Estimated by a model fitted to DFT

Q: What does ML-estimated HSE06 give for interstitial Be next to interstitial Li in monoclinic HfO2 [P21/c]?
A: The pair binding energy (Be_i(+2) + Li_i(+1) → Be_i–Li_i(+3)) is -0.27 eV.